Neural-network predictions for materials that may not exist

[ML-r2SCAN+rVV10] 1L-SnSe2 supported on NiAl(110): unrelaxed work of separation W_sep = 4.49 J/m²
[ML-r2SCAN+rVV10] 1L-HfSe2 supported on AuAl2(111): unrelaxed work of separation W_sep = 0.69 J/m²